Approximate values from a learned model for possibly hypothetical materials.

ML-r²SCAN predicts that an AgRu₃(213) slab in I4/mmm, #139 has an E_surf of 2.01 J/m^2.
ML-HSE06 predicts that ZnSi3Sb4O13 in P-3m1 has an estimated band-gap energy of 4.47 eV.
ML-HSE06 + spin-orbit coupling predicts that In0.3125Ga0.6875P/Al0.875Ga0.125As0.625Sb0.375 on GaAs(001) (remark: this method failed a lab check) has a conduction band offset (Al₀.₈₇₅Ga₀.₁₂₅As₀.₆₂₅Sb₀.₃₇₅ relative to In₀.₃₁₂₅Ga₀.₆₈₇₅P) of -0.13 eV.
an ML model of the study of a defect (r2SCAN, against HSE06's band edges) predicts that a gold-on-aluminum substitution (Au_Al) in AlSb in P6₃mc, #186 (remark: further charges may be stable) has a defect formation energy E_f (E_F at midgap, most favorable chemical potentials) of 1.45 eV.
ML-r2SCAN+rVV10 with HSE06 band edges predicts that cubic CdSe(110)/tetragonal Ba₃SiO₅(110) has a valence band offset (CdSe relative to Ba₃SiO₅) of 0.48 eV.
ML-r²SCAN predicts that Ra₂ZnTeO₆ in P-3m1, #164 has an effective mass (holes) of 2.85 m_e.
ML-r²SCAN predicts that Sr14Zn7Co10Ni in P2 has a Drude plasma energy ħΩ_p of 1.49 eV.
ML-r²SCAN predicts that CaAl₈B₂P₁₀ in P-1, #2 has an effective mass (holes) of 1.31 m_e.
ML-r²SCAN predicts that Ca2MgF8 in C2/m (remark: without LO-TO splitting) has a highest-frequency Γ mode without LO–TO splitting of 552 cm⁻¹.
ML-r2SCAN+rVV10 gives a TaCdP₄(310) slab in Pnnm, #58 a vacuum work function of 4.82 eV.
ML-r²SCAN predicts that MnTlCoSe₂O₉ in Pna2₁, #33 has a m_e* of 1.06 m_e.
ML-r²SCAN predicts that Pd3Ga in I4/mmm has a formation energy from the elements of -0.47 eV/atom.